ML estimates for real and hypothetical materials

PrNd<sub>3</sub>Zn<sub>2</sub>O<sub>8</sub> (R-3m) was studied in ML-r2SCAN+U, where its tensile modulus equals 123 GPa.
Within ML-r2SCAN+rVV10, SnAg<sub>2</sub>Se<sub>6</sub> (C2/m) is found to have a K/G of 2.4.
Within ML-r2SCAN0, Sr<sub>2</sub>GeO<sub>4</sub> (strontium orthogermanate) (Pnma) is found to have a magnetization M of 0.00 μ_B/atom.
Within ML-r2SCAN shifted to the HSE06 gap, Y<sub>4</sub>B<sub>6</sub>O<sub>15</sub> (C2/c) is found to have an Abbe number of 71.